Neural-network predictions for possibly hypothetical materials (not first-principles results)

Within ML-r2SCAN, against HSE06's band edges, an interstitial F atom in α-La<sub>2</sub>W<sub>2</sub>O<sub>9</sub> is found to have a depth of the defect's deepest level from the nearer band edge of 1.90 eV.
An O self-interstitial in ordered inverse spinel zinc orthotitanate was studied in ML-r2SCAN, against HSE06's band edges, where its depth of the defect's deepest level from the nearer band edge equals 1.53 eV.
Within ML-r2SCAN, against HSE06's band edges, an interstitial H atom in Lu<sub>2</sub>C<sub>2</sub>O<sub>7</sub> (No. 12) is found to have a depth of the defect's deepest level from the nearer band edge of 3.05 eV.
Within ML-r2SCAN+rVV10, against HSE06's band edges, Sb on Te's site in MgCd3Te4 (Amm2) is found to have a depth of the defect's deepest level from the nearer band edge of 0.65 eV.
Interstitial Na in Hg2TeO4 (C2/c) was studied in ML-r2SCAN+rVV10, against HSE06's band edges, where its depth of the defect's deepest level from the nearer band edge equals 0.461 eV.
Within ML-r2SCAN, against HSE06's band edges, an interstitial Ag atom in Sr<sub>2</sub>SnO<sub>4</sub> (strontium orthostannate) (No. 138) is found to have a depth of the defect's deepest level from the nearer band edge of 1.04 eV.
Within ML-r2SCAN, against HSE06's band edges, an interstitial Co atom in Sr<sub>2</sub>La<sub>2</sub>O<sub>5</sub> (No. 64) is found to have a depth of the defect's deepest level from the nearer band edge of 2.37 eV.
Within ML-r2SCAN, against HSE06's band edges, interstitial H in SnO2 (P42/mnm) is found to have a depth of the defect's deepest level from the nearer band edge of 0.189 eV.
Within ML-r2SCAN, against HSE06's band edges, an interstitial H atom in ZnBeTe<sub>2</sub> (No. 160) is found to have a depth of the defect's deepest level from the nearer band edge of 0.58 eV.
Ge replacing N in Zn<sub>3</sub>WN<sub>4</sub> (No. 31) was studied in ML-r2SCAN, against HSE06's band edges, where its depth of the defect's deepest level from the nearer band edge equals 1.71 eV.
Within ML-r2SCAN, against HSE06's band edges, interstitial N in InAl2P3 (Cc) is found to have a depth of the defect's deepest level from the nearer band edge of 0.90 eV.
Within ML-r2SCAN, against HSE06's band edges, Ge replacing Bi in mullite-type Bi<sub>2</sub>Al<sub>4</sub>O<sub>9</sub> is found to have a depth of the defect's deepest level from the nearer band edge of 1.86 eV.
Within ML-r2SCAN+rVV10, against HSE06's band edges, an interstitial H atom in Ga<sub>2</sub>Se<sub>3</sub> (gallium(III) selenide) (No. 62) is found to have a depth of the defect's deepest level from the nearer band edge of 0.94 eV.
Within ML-r2SCAN, against HSE06's band edges, Ni on Cu's site in Cu2ZnGeS4 (I-42m) is found to have a depth of the defect's deepest level from the nearer band edge of 0.57 eV.
An interstitial B atom in RuSi (ruthenium monosilicide) (No. 198) was studied in ML-r2SCAN, against HSE06's band edges, where its depth of the defect's deepest level from the nearer band edge equals 0.244 eV.
Within ML-r2SCAN+rVV10, against HSE06's band edges, Na replacing Hg in HgCd<sub>2</sub>Te<sub>3</sub> (No. 9) is found to have a depth of the defect's deepest level from the nearer band edge of 0.120 eV.
Within ML-r2SCAN, against HSE06's band edges, Cu replacing Zn in ZnTiO<sub>3</sub> (zinc metatitanate) (No. 148) is found to have a depth of the defect's deepest level from the nearer band edge of 2.04 eV.
Cd replacing In in In<sub>3</sub>AlAs<sub>4</sub> (No. 215) was studied in ML-r2SCAN+rVV10, against HSE06's band edges, where its depth of the defect's deepest level from the nearer band edge equals 0.109 eV.
An O vacancy in BaZn<sub>7</sub>O<sub>8</sub> (No. 8) was studied in ML-r2SCAN, against HSE06's band edges, where its depth of the defect's deepest level from the nearer band edge equals 0.89 eV.
Within ML-r2SCAN, against HSE06's band edges, interstitial H in Ag3AsS4 (Pmn21) is found to have a depth of the defect's deepest level from the nearer band edge of 0.56 eV.
Sn on O's site in LaCuW2O8 (P-1) was studied in ML-r2SCAN, against HSE06's band edges, where its depth of the defect's deepest level from the nearer band edge equals 1.06 eV.
Within ML-r2SCAN, against HSE06's band edges, As replacing S in Cd<sub>2</sub>ZnS<sub>3</sub> (No. 44) is found to have a depth of the defect's deepest level from the nearer band edge of 1.12 eV.
Within ML-r2SCAN, against HSE06's band edges, Tb replacing In in In<sub>4</sub>GeS<sub>4</sub> (No. 205) (remark: 4f levels left out) is found to have a depth of the defect's deepest level from the nearer band edge of 0.422 eV.